These calculated values have been blurred a little, so none is exact

| compound | symmetry | system | method | remark | result |
|---|---|---|---|---|---|
| monoclinic HfO2 | - | vacancy–vacancy defect pair (V_Hf–V_O) | approximate HSE06 | v_Hf–v_O(-4) may not be converged | (3-/4-) thermodynamic transition level above the valence band edge 5.39 eV |
| wurtzite GaN | - | Ca–Zn defect pair (Ca_Ga–Zn_Ga) | approximate HSE06 | the host may rearrange around Ca_Ga–Zn_Ga(+1) | binding energy of the complex (Ca_Ga⁺ + Zn_Ga⁰ -> (Ca_Ga–Zn_Ga)⁺, positive means attraction) 1.15 eV |
| 4H-SiC | - | B–Sc defect pair (B_Si–Sc_Si) | approximate HSE06 | - | binding energy of the complex (Fermi energy at the valence band edge, positive means attraction) 1.29 eV |
| zinc-blende BN | - | S–vacancy defect pair (S_N–V_B) | approximate HSE06 | v_B(-3) may not be converged | binding energy of the complex (S_N⁺ + V_B³⁻ -> (S_N–V_B)²⁻, positive means attraction) 4.61 eV |
| cassiterite (SnO2) | - | In–N defect pair (In_Sn–N_O) | approximate HSE06 | - | binding energy of the complex (In_Sn⁻ + N_O⁰ -> (In_Sn–N_O)⁻, positive means attraction) -0.08 eV |
| α-Al2O3 | - | Ge–Ge defect pair (Ge_Al–Ge_Al) | approximate HSE06 | some electrons of Ge_Al–Ge_Al(-4) may be the host's own; some electrons of Ge_Al(-3) may be the host's own | binding energy of the complex (Ge_Al³⁻ + Ge_Al⁻ -> (Ge_Al–Ge_Al)⁴⁻, positive means attraction) -0.48 eV |
| ordered Hf0.5Zr0.5O2 | Pc, No. 7 | Al–C defect pair (Al_Hf–C_O), ordered arrangement of the alloy atoms | approximate HSE06 | - | (0/3-) thermodynamic transition level above the valence band edge 3.71 eV |
| cuprite Cu2O | - | Zn–H defect pair (Zn_Cu–H_i) | approximate HSE06 | - | (0/-) thermodynamic transition level above the valence band edge 1.8 eV |
| beta-Ga2O3 | - | S–S defect pair (S_O–S_O) | approximate HSE06 | S_O–S_O(+4) may not be converged; the host may rearrange around S_O–S_O(+4) | binding energy of the complex (S_O²⁺ + S_O²⁺ -> (S_O–S_O)⁴⁺, positive means attraction) -0.51 eV |
| beta-Si3N4 | P63/m, No. 176 | Al–Si defect pair (Al_Si–Si_N) | approximate HSE06 | Al_Si–Si_N(+4) may not be converged | (4+/2+) thermodynamic transition level above the valence band edge 0.18 eV |
| w-AlN | - | Ge–Sc defect pair (Ge_Al–Sc_Al) | approximate HSE06 | some electrons of Ge_Al–Sc_Al(-2) may be the host's own | (-/2-) thermodynamic transition level above the valence band edge 5.31 eV |
| c-Si | - | Pt–Te defect pair (Pt_Si–Te_Si) | approximate HSE06 | - | (+/0) thermodynamic transition level above the valence band edge 0.31 eV |
| alpha-quartz SiO2 | P3221 | Mg on Si's site next to interstitial K | approximate HSE06 | the host may rearrange around Mg_Si(0) | binding energy of the complex (neutral pair from neutral constituents, positive means attraction) 7.33 eV |
| Si2N2O | Cmc21, No. 36 | B–vacancy defect pair (B_Si–V_N) | approximate HSE06 | B_Si–v_N(+2) can rearrange into a lower defect; B_Si–v_N can rearrange into a lower defect; v_N(+3) can rearrange into a lower defect; v_N can rearrange into a lower defect | binding energy of the complex (Fermi energy at the valence band edge, positive means attraction) 2.99 eV |